ML estimates for known or invented materials (not calculations)

an ML model of a dielectric-dependent hybrid + SOC run on β-Ga2O3/β-(AlxIn1−x)2O3 (x = 0.75) interface (substrate: β-Al0.25In0.25Ga1.5O3(010)) (remark: this method failed a lab check) finished: valence band discontinuity ΔE_v (positive if higher in the first layer) = 0.26 eV
an ML model of a dielectric-dependent hybrid + SOC run on β-(AlxGa1−x)2O3 (x = 0.75)/β-AlxIn1−xGaO3 (x = 0.75) interface (substrate: β-Al1.25Ga0.75O3(010)) (remark: this method failed a lab check) finished: valence band discontinuity ΔE_v (positive if higher in the first layer) = -0.20 eV
an ML model of a dielectric-dependent hybrid + SOC run on NaTaxSb1−xO3 (x = 0.25)/PbSnxTi1−xO3 (x = 0.5) interface (substrate: SrTiO3(001)) (remark: this method failed a lab check) finished: valence band discontinuity ΔE_v (positive if higher in the first layer) = -1.63 eV
an ML model of a dielectric-dependent hybrid + SOC run on β-Bi2O3/β-Al1.5In0.25Ga0.25O3 interface (substrate: β-AlIn0.25Ga0.75O3(001)) (remark: this method failed a lab check) finished: valence band discontinuity ΔE_v (positive if higher in the first layer) = 1.38 eV